Predictions of a model fitted to DFT for real and hypothetical materials (not first-principles results):

With ML-DFT-r2SCAN, we obtain for HfO$_{2}$ with a crystalline Zr$_{3}$ScN$_{4}$ overlayer (remark: a learned potential made the glass) an unrelaxed interfacial separation energy per unit area of 2.16 J/m2.

Calculations on a La$_{3}$Al$_{4}$CoAu$_{3}$S$_{13}$(10$\bar{1}$) slab (P2$_{1}$/c, No. 14) (from the bulk band edges) with ML-DFT-r2SCAN yield an ionization energy of 5.54 eV.

Calculations on Hf5Ru8In5 (Cmmm) with ML-DFT-r2SCAN yield a bulk elastic modulus of 155 GPa.

Calculations on CaB$_{2}$TeO$_{6}$ (Cc, No. 9) with ML-DFT-HSE06 yield an ε$_{∞}$ of 3.27.

With ML-r2SCAN+rVV10, we obtain for ScSi$_{3}$ (Pm$\bar{3}$m, No. 221) a shear elastic modulus of 58 GPa.

With ML-DFT-HSE06, we obtain for Rb$_{2}$PuBr$_{4}$Cl$_{2}$ (C2/m, No. 12) an estimated VBM–CBM gap of 2.27 eV.

Calculations on Rh3Si on amorphous ZrO2 with ML-DFT-r2SCAN (remark: a learned potential made the glass) yield an unrelaxed interfacial separation energy per unit area of 1.59 J/m2.

With ML-DFT-HSE06, we obtain for AcAu$_{3}$ (Fm$\bar{3}$m, No. 225) an estimated VBM–CBM gap of 0.00 eV.